Note: every value here is a machine-learned estimate of the named method's result; none was calculated or measured. Some random noise has been added.

Property: dopant segregation energy (positive if the dopant prefers the semiconductor interior to every interface site); system: ZrGe₂ on Ge (111) with one Ru atom in an interstitial position at the interface (remark: an idealized interface); ML-r2SCAN meta-GGA value: -3.49 eV.
Based on ML-r2SCAN meta-GGA, the best-site segregation energy for an interstitial Na atom at the boundary between SiGe (100) and a film of RhO₂ (remark: an idealized interface) is estimated at -3.6 eV.
The ML-r2SCAN meta-GGA result for the relaxed work of separation (cost per unit area of detaching the film, with the impurity on the more favourable face) of ZrO₂ (101) (tetragonal zirconia structure) covered first with C at a dose of 1.4e15 cm^-2 and then with Pd (001) (remark: not checked against measurements) is 0.4 J/m².
If ML-r2SCAN meta-GGA is used for an overlayer of Sb (0001) on B-terminated ZrB₂ (0001) (aluminium diboride type) with Cr at 13.5 atoms per nm² at the buried interface (remark: not checked against measurements), the resulting work of separation is 2.0 J/m².
ML-HSE06 hybrid DFT | a Pd-on-Si substitution paired with a Sc interstitial in zinc-blende SiGe (ordered alloy) | binding energy (> 0 is attractive) for neutral pair from neutral constituents | 2.2 eV
We report the ML-r2SCAN meta-GGA relaxed work of separation (cost per unit area of detaching the film, with the impurity on the more favourable face) for the Al (001)/Mg-terminated KMgF₃ (001) (cubic perovskite type) stack with O at 8.9 atoms per nm² between the layers (remark: not checked against measurements) as about 1.0 J/m².
For substitutional Hf on the Si site next to substitutional Pt on the Si site in zinc-blende SiGe (ordered mixed crystal), we find the ML-HSE06 hybrid DFT Eb for neutral defects (> 0 is attractive) to be 0.60 eV.
The table lists the ML-r2SCAN meta-GGA best-site segregation energy (interface minus semiconductor interior) for one O atom in an interstitial position in the interfacial region of YGe (CrB type)/SiGe (110) (remark: an idealized interface) as -2.8 eV.
Within the ML-r2SCAN meta-GGA approximation, the interfacial dopant segregation energy for the a-TiO₂/Ge (100) interface with substitutional Se on the Ge site (remark: an idealized interface; a learned potential made the glass) takes the value -1.5 eV.
We report the ML-HSE06 hybrid DFT binding energy of the complex (energy cost of separating the pair) for neutral pair from neutral constituents for the Zn interstitial adjacent to the Li interstitial (Zn_i–Li_i) in α-SnO (P4/nmm) as 0.89 eV.
